Estimates from a network trained on simulations for known or invented materials (not first-principles results):

compound; symmetry; system; theory; remark; result
PtS2(0001) (P-3m1)/CaCl2(010) (Pnnm) interface; -; -; ML-r2SCAN+rVV10 with HSE06 band edges; -; valence band offset of PtS2 with respect to CaCl2 2.60 eV
Mn4Pd3Ni; I4/mmm; -; ML-DFT-r2SCAN; -; ωp 3.39 eV
TiCuIn; F-43m; -; ML-DFT-r2SCAN; -; ωp 0.94 eV
BaHfF6 (barium hexafluorohafnate); #67; point defect Zn_Hf; ML-DD-RSH-CAM; further charges may be stable; acceptor ionization energy (0/-) 4.09 eV
Al0.56Na0.26Ge0.15Ti0.03O1.33 glass; -; -; ML-r2SCAN+rVV10; a learned potential made the glass; formation energy per atom -2.77 eV per atom
Ge1 Li2 S4 Zn1; #31; -; ML-DFT-r2SCAN; -; εs 7.3
BaMg2Sb2(0001) (P-3m1)/BaS(100) (Fm-3m) interface; -; -; ML-r2SCAN+rVV10; this method failed a lab check; work of separation (WoS) 0.70 J/m2
Zr36O37; Amm2; -; ML-DFT-HSE06; -; estimated energy gap 0.00 eV
V12TlAs3; Pmmm; -; ML-DFT-r2SCAN; -; heat of formation -0.33 eV per atom
Ta2MoO8; C2/m; -; ML-DFT-HSE06; -; estimated energy gap 3.17 eV
As1 Cl6 H1 Rb2; #8; -; ML-r2SCAN+rVV10; -; CBM effective mass 0.88 m0
Cd0.875Mg0.125Se0.25Te0.75/InAlSb (81.25% In) interface on a (110) InSb substrate; -; -; ML-HSE06 + SOC; this method failed a lab check; conduction band offset of In0.8125Al0.1875Sb with respect to Cd0.875Mg0.125Se0.25Te0.75 -0.09 eV
CuAlO2(10-10) (P63/mmc)/InN(11-20) (P63mc) interface; -; -; ML-r2SCAN+rVV10 with HSE06 band edges; -; valence band offset of CuAlO2 with respect to InN -0.02 eV
Bi5 Na3 O24 P6; #146; -; ML-DFT-HSE06; -; heat of formation -2.01 eV per atom
Os1 Pt1; #123; (201) surface plane; ML-DFT-r2SCAN; -; work function Φ 5.25 eV
Lu2 Mg1 O4; #63; -; ML-DFT-r2SCAN; -; CBM effective mass 0.55 m0